Properties predicted by machine learning for possibly hypothetical materials.

Calculations on Li diffusing interstitially in Li12MnSi14P7O46 (C2/c, monoclinic) (ion charge: 1, path: the easiest) with ML-HSE06 on a learned potential's paths yield a migration barrier of 0.79 eV.
With ML-r2SCAN+rVV10, we obtain for Pt(100) on an AgGaS2(110) substrate (remark: this method failed a lab check) a work of separation of 2.22 J/m².
Calculations on Li7MgCu4Ga3Nb(02-21) (R3m, rhombohedral) with ML-r2SCAN+rVV10 yield a surface energy of 1.19 J/m².
With ML-r2SCAN+rVV10, we obtain for BL ZrCl2 (remark: this method failed a lab check) a work of separation of 0.251 J/m².
Calculations on the (100) surface of BiPdGe (P213) with ML-r²SCAN yield a work function of 4.34 eV.
With ML-r²SCAN, we obtain for CaPd2Ge2 (R3m, rhombohedral) a resistivity at 300 K of 26.6 μΩ cm.
Calculations on the (10-10) surface of AlTa2N3 (P63/mmc) with ML-r²SCAN yield a work function of 3.89 eV.
With ML-r2SCAN with HSE06 band edges, we obtain for the point defect Ca_S in CaMg10HgS12 (C2/m, monoclinic) (in the growth that favours it most) (remark: further charges may be stable) a formation energy with Fermi level in mid gap of 4.08 eV.
Calculations on MgO(100) on a Cu(111) substrate, fit 3 with ML-r2SCAN+rVV10 (remark: this method failed a lab check) yield a work of separation of 0.94 J/m².
Calculations on the YB12–Cd2SeTe(110) interface with ML-r2SCAN with HSE06 band edges (remark: this method failed a lab check) yield an electron barrier of -0.20 eV.
Calculations on In-Ge-Sn metallic glass (37 at.% Ge and 9 at.% Sn, balance In) with ML-r2SCAN+rVV10 (remark: a learned potential made the glass) yield a Young's modulus of 49.2 GPa.
Calculations on a-SiO2/(Sc,Ta)O_x/a-HfO2 (Sc:Ta = 50:50 in the interlayer) with ML-r²SCAN (remark: a learned potential made the glass; this method failed a lab check; the HfO2 is largely crystalline) yield a threshold shift of -0.094 V.
With ML-r²SCAN, we obtain for Er3AlC (Pm-3m) (remark: 4f levels left out) a predicted band gap of 0.00 eV.
Calculations on the a-AlO0.33N0.78/GaP interface with ML-r2SCAN with hybrid band edges (remark: a learned potential made the glass; this method failed a lab check) yield an electron barrier of 0.92 eV.
With ML-r²SCAN, we obtain for ZrVCr (Imma) a plasma frequency of 2.82 eV.
Calculations on the interface of ZnS1−xSex (x = 0.875) with In0.0625Al0.875Ga0.0625As0.8125Sb0.1875 on GaAs(001) with ML-HSE06 + SOC (remark: this method failed a lab check) yield a hole barrier from the first layer into the second of -0.96 eV.
Calculations on HfZn2Ru3 (P4/mmm, tetragonal) with ML-r²SCAN yield a predicted band gap of 0.00 eV.
With ML-r2SCAN+rVV10 with HSE06 band edges, we obtain for CuGaSe2(110) with a Ca2SiO4(110) overlayer a valence offset (film less substrate) of -2.66 eV.
With ML-HSE06 + SOC, we obtain for In0.3125Ga0.6875As0.1875P0.8125/GaAs0.4375P0.5625 on GaAs0.375P0.625(110) (remark: this method failed a lab check) a hole barrier from the first layer into the second of 0.03 eV.
Calculations on a Sn(100) coating on PbF2(111) with ML-r2SCAN+rVV10 with HSE06 band edges yield an electron barrier of 2.12 eV.
With ML-HSE06, we obtain for the (100) surface of Sr(BF4)2 (C2/m) (from the bulk band edges) an ionization potential of 11.34 eV.
With ML-r2SCAN+rVV10, we obtain for Rb5AuP2 (P63/mmc) a mean electron mass of 0.29 electron masses.
Calculations on Ca diffusing interstitially in Ca2Hf3O8 (P4332, cubic) (ion charge: 2, path: the easiest) with ML-HSE06 on a learned potential's paths yield a migration barrier of 1.60 eV.
Calculations on amorphous In21Te60S15Si4 with ML-r2SCAN+rVV10 (remark: a learned potential made the glass) yield a formation energy of -0.21 eV/atom.